Learned estimates of DFT results for materials that may not exist:

[ML-r2SCAN+rVV10] amorphous Ba7Ti74Se19 (remark: a learned potential made the glass): energy of formation from the elements = -0.43 eV per atom
[ML-r²SCAN] Sc4MgO (space group C2/c), (100) surface: surface energy per unit area = 1.15 J m⁻²
[ML-r²SCAN] CsZn₂(HPO₄)(PO₄) (space group No. 43): formation energy per atom = -2.13 eV per atom
[ML-r²SCAN] thallium in palladium at 600 K: grain-boundary segregation free energy ΔG_seg = -0.27 eV
[ML-r2SCAN with HSE06's shift] melt-quenched amorphous La₀.₅₆Nb₀.₄₄O₁.₉₄ (remark: a learned potential made the glass; this method failed a lab check): estimated Tauc-plot optical bandgap = 4.69 eV
[ML-r²SCAN] Y₂TaRh₄Ga₃ (space group No. 115): G = 32.4 GPa
[ML-r2SCAN+rVV10 with HSE06 band edges] scheelite-type PbWO₄(101)–W(110) interface: n-type Schottky barrier = 1.60 eV
[ML-HSE] Cd₃Ge₃Os₂O₁₂ (space group No. 3): formation energy per atom = -1.28 eV per atom
[ML-r²SCAN] CaTbSc4Pt4W2 (space group P42/mcm): plasma frequency ωp = 3.42 eV
[ML-r²SCAN] Ru₂O₅ (space group No. 15): G = 98 GPa
[ML-HSE] Pd2O2Br3 (space group I4/mmm): estimated electronic band gap = 0.00 eV
[ML-HSE06 + SOC] junction between Hg₀.₆₈₇₅Cd₀.₀₆₂₅Mg₀.₂₅S₀.₈₇₅Se₀.₁₂₅ and InP, pseudomorphic on GaAs(001) (remark: this method failed a lab check): conduction band offset of InP with respect to Hg₀.₆₈₇₅Cd₀.₀₆₂₅Mg₀.₂₅S₀.₈₇₅Se₀.₁₂₅ = 0.81 eV
[ML-r2SCAN+U] nickel chromite (space group No. 46), (201)-oriented surface: surface energy per unit area = 1.71 J m⁻²
[ML-r2SCAN+rVV10 with HSE06 band edges] P-31m Ta2N(0001) on P2/c ScNbO4(11-1) (remark: this method failed a lab check): n-type Schottky barrier = 0.90 eV
[ML-r²SCAN] selenium in gold at 400 K: grain-boundary segregation free energy ΔG_seg = -0.52 eV
[ML-r²SCAN] TiNi/Cd₂SeTe(001) interface: interfacial energy per unit area (γ_int) = 0.16 J m⁻²
[ML-r²SCAN] Gd/3C-SiC(100) interface: interfacial energy per unit area (γ_int) = 0.74 J m⁻²
[ML-r²SCAN] amorphous SiO2/HfO2 with an oxide layer of 75% Na and 25% Dy (remark: a learned potential made the glass; this method failed a lab check; the HfO2 is largely crystalline): threshold-voltage change (ΔVTH) = -1.351 V
[ML-r²SCAN] Ca₃TaO₆ (space group No. 12): plasma frequency ωp = 0.83 eV
[ML-r2SCAN+rVV10] ZnSnF₆(011̄2) (R3̄) on BaS₃(001) (P4̄2₁m) (remark: this method failed a lab check): work of separation per unit area = 0.52 J m⁻²
[ML-r²SCAN] K₂Mg₃Zn₁₅Pt₂ (space group No. 25): plasma frequency ωp = 4.75 eV
[ML-HSE06 + SOC] junction between In₀.₆₂₅Ga₀.₃₇₅As and In₀.₁₈₇₅Al₀.₀₆₂₅Ga₀.₇₅As, pseudomorphic on GaSb(110) (remark: this method failed a lab check): valence band offset of In₀.₆₂₅Ga₀.₃₇₅As with respect to In₀.₁₈₇₅Al₀.₀₆₂₅Ga₀.₇₅As = -0.10 eV
[ML-r2SCAN with hybrid band edges] amorphous Ti₀.₅Si₀.₅O₁.₄₅N₀.₃₆/4H-SiC (remark: a learned potential made the glass; this method failed a lab check): conduction band offset of Ti₀.₅Si₀.₅O₁.₄₅N₀.₃₆ with respect to 4H-SiC = 0.36 eV
[ML-HSE] Ti₆H₆BrKO₃S (space group No. 14): estimated electronic band gap = 0.28 eV
[ML-r²SCAN] InAl₇O₁₂ (space group No. 2), neutral point defect V_Al, Al-rich: E_f = 12.66 eV
[ML-r2SCAN+rVV10] TiAlN₂(001) (P4/mmm) [rock salt (100)] on LaAsTe(001) (Pnma) (remark: this method failed a lab check): work of separation per unit area = 1.24 J m⁻²
[ML-r2SCAN+rVV10] melt-quenched amorphous Te₀.₃₉Ge₀.₃₃Ga₀.₁₈S₀.₁ (remark: a learned potential made the glass): energy of formation from the elements = -0.13 eV per atom
[ML-r²SCAN] magnesium (space group No. 191), dilute Al solute: solution energy relative to the elemental solute = -0.06 eV
[ML-r²SCAN] InDyWO₆ (space group No. 163): total (electronic + ionic) dielectric constant = 27.3
[ML-r2SCAN+rVV10] melt-quenched amorphous Se₀.₄₅Sb₀.₄₄Ge₀.₁₁ (remark: a learned potential made the glass): energy of formation from the elements = -0.09 eV per atom
[ML-r2SCAN+rVV10 with HSE06 band edges] NaCl(110) (Fm3̄m)/Li₂O(111) (Fm3̄m) interface: valence band offset of NaCl with respect to Li₂O = -2.16 eV
[ML-r2SCAN+U] SrLaNiO₄ (space group No. 63), La and Sr on each other's sites, charge: 0: ΔE for site exchange of a nearby atom pair = 0.12 eV